MoPt14 (P42/mnm) / ML-r2SCAN meta-GGA / interband ε2 (5 eV) 4.91
LaCPd2 (R-3m) / ML-r2SCAN meta-GGA / interband ε2 (5 eV) 7.66
SrLaN (R3m) / ML-r2SCAN+rVV10 / interband ε2 (5 eV) 4.27
Ag6Te5Ni (Cmmm) / ML-r2SCAN meta-GGA / interband ε2 (5 eV) 6.97
PbRu7Be7O23 (Pbcm) / ML-r2SCAN meta-GGA / interband ε2 (5 eV) 3.86
VTiLiSe4 (Cm) / ML-r2SCAN meta-GGA / interband ε2 (5 eV) 8.21
Ti2Ir3AuGa4 (Cmcm) / ML-r2SCAN meta-GGA / interband ε2 (5 eV) 9.7
Bi2AgTa6 (P-62m) / ML-r2SCAN meta-GGA / interband ε2 (5 eV) 12.8
ScRhIrOs (F-43m) / ML-r2SCAN meta-GGA / interband ε2 (5 eV) 12.4
Sn4NiGa9Al2Ti2 (Cm) / ML-r2SCAN meta-GGA / interband ε2 (5 eV) 6.76
RhNiSrP2 (I-4m2) / ML-r2SCAN meta-GGA / interband ε2 (5 eV) 6.56
Cr2SiN (P4/mmm) / ML-r2SCAN meta-GGA / interband ε2 (5 eV) 9.6
Au5Cu13La9Sr4 (Cmcm) / ML-r2SCAN meta-GGA / interband ε2 (5 eV) 5.06
Pt7Pd2Y3 (R-3m) / ML-r2SCAN meta-GGA / interband ε2 (5 eV) 6.47
Bi2Be2Ca (Immm) / ML-r2SCAN+rVV10 / interband ε2 (5 eV) 8.8
AuCu2Ni (P4/mmm) / ML-r2SCAN meta-GGA / interband ε2 (5 eV) 5.32
PdRh2Ti (P4/mmm) / ML-r2SCAN meta-GGA / interband ε2 (5 eV) 5.94
Te2NiIr (I4/mmm) / ML-r2SCAN meta-GGA / interband ε2 (5 eV) 6.99
Rh3Zn2Ge (R-3m) / ML-r2SCAN meta-GGA / interband ε2 (5 eV) 6.52
Mn12YGd (P6_3/mmc) / ML-r2SCAN meta-GGA / interband ε2 (5 eV) 7.88
RhGa6V5 (Immm) / ML-r2SCAN meta-GGA / interband ε2 (5 eV) 11.9
RuNiHfMg (F-43m) / ML-r2SCAN meta-GGA / interband ε2 (5 eV) 10.6
Pt2RhCuZn4 (Amm2) / ML-r2SCAN meta-GGA / interband ε2 (5 eV) 7.00
Al4LaSr (R-3m) / ML-r2SCAN meta-GGA / interband ε2 (5 eV) 5.92
BaInSi (P213) / ML-r2SCAN meta-GGA / interband ε2 (5 eV) 5.69
Sr2RhPd3In4 (P-4m2) / ML-r2SCAN meta-GGA / interband ε2 (5 eV) 4.27
La2Sb5 (P2_1/m) / ML-r2SCAN+rVV10 / interband ε2 (5 eV) 8.7
Mo5N3 (P6_3/mmc) / ML-r2SCAN meta-GGA / interband ε2 (5 eV) 13.8
ordered Ta8.5Nb1.5InB2Ru5 (P4mm) / ML-r2SCAN meta-GGA / interband ε2 (5 eV) 14.2
Co15CrZr8 (R-3m) / ML-r2SCAN meta-GGA / interband ε2 (5 eV) 9.0
Ti2RhBa3O9 (P-3m1) / ML-r2SCAN meta-GGA / interband ε2 (5 eV) 5.09
Cu7Cd4TiTa4Zr16 (Cmm2) / ML-r2SCAN meta-GGA / interband ε2 (5 eV) 8.42